Estimates for ideal, clean interfaces

[surrogate r2SCAN+rVV10] WSi2(001) on PtSi(100): work of separation (WoS) = 3.38 J m-2
[surrogate r2SCAN+rVV10] Nb3B2(100) on Ba5Sb4(100) (remark: this method failed a lab check: work of separation): work of separation (WoS) = 2.04 J m-2
[surrogate r2SCAN+rVV10] MoP2(010) on Ge(111) (remark: this method failed a lab check: work of separation): work of separation (WoS) = 1.5 J m-2
[surrogate r2SCAN+rVV10] TiB(001) on TiS2(0001) (remark: this method failed a lab check: work of separation): work of separation (WoS) = 2.55 J m-2